Output of a DFT surrogate for materials that may not exist (not calculations)

compound	functional	γ_int [J m⁻²]
CrP2/InP(001) Schottky contact	ML-DFT (r2SCAN)	1.29
RhTe2/AlN(000-1) Schottky contact	ML-DFT (r2SCAN)	1.99